Neural-network predictions for materials that may not exist (not calculations):

Q: What does ML-r2SCAN meta-GGA give for K12Ba2Ti3O14 in P21?
A: The electronic permittivity by r2SCAN is 2.77.

Task: estimate the ML-HSE06 hybrid DFT result for BiGdO7Sn2 in Imma.
Answer: electronic permittivity 4.53